Estimated by a model fitted to DFT

crystal; symmetry; case; theory; remark; result
HfZrO4; Pc; Mg on Hf's site next to interstitial Cu, an ordered alloy; ML-HSE06; shallow levels aren't counted; E(+2/+1) − E_VBM 0.49 eV
β-Ga2O3; -; La on Ga's site next to interstitial Cu; ML-predicted HSE06; -; binding energy with pair and constituents neutral 0.2 eV
bixbyite In2O3; -; La_In-Mg_In complex; ML-estimated HSE06; -; binding energy evaluated at mid-gap 0.09 eV
SiGe, ordered as zinc blende (the real alloy is random); -; complex of barium at a silicon site and interstitial hydrogen; ML-estimated HSE06; -; binding energy with the Fermi level at mid-gap 1.04 eV